Rough figures, taken from calculations and perturbed at random.

With approximate DFT (r2SCAN), the top of the highest hop in which the guest moves for diffusion of the Pd(Ta)-V(Ta) complex in rock-salt tantalum(IV) carbide (remark: The lowest form has the vacancy as far from the guest as the definition allows, so they may repel, and be kept together only by the definition) is about 0.28 eV.
Question: For Zr interstitial migration in ordered zinc-blende Si0.5Ge0.5 (net charge 0, unpaired electrons: 2), what is the migration barrier (in all three dimensions) in approximate DFT (r2SCAN)? Answer: about 1.80 eV.
The entry for the silicon/Si1−xGex (x = 0.375) interface, (001) orientation, at the in-plane lattice constant of Si0.25Ge0.75 records the approximate HSE06 + SOC hole barrier from the first layer into the second as about -0.08 eV.
For the electron barrier of iridium (001) on top of silicon nitride (0001) (α-silicon nitride structure), approximate r²SCAN+rVV10 with HSE06 band edges yields about 4.31 eV.
According to approximate r²SCAN+rVV10 with HSE06 band edges, the electron barrier for a pentamolybdenum trisilicide (110)/chromium sulfide bromide (001) stack (remark: this method failed a lab check: a barrier's change between two metals on one substrate) equals about 0.77 eV.
Based on approximate PBE0, the binding energy (positive if they attract) (Hf_La(+1) + Sr_La(0) → Hf_La–Sr_La(+1)) for the Sr–Hf complex (Sr(La)–Hf(La)) in hexagonal lanthanum sesquioxide (P-3m1, no. 164) is estimated at about 0.21 eV.
Note on barium sulfide (100) on top of yttrium indium oxide (10-10): conduction offset (film less substrate) with approximate r²SCAN+rVV10 with HSE06 band edges is 0.3 eV.
